Machine-learning estimates, not calculations

compound & case & functional & long-range migration barrier [eV] \\
\hline
HfO2 & mobile interstitial Ba in the +2 charge state, monoclinic & estimated r2SCAN & 2.21 \\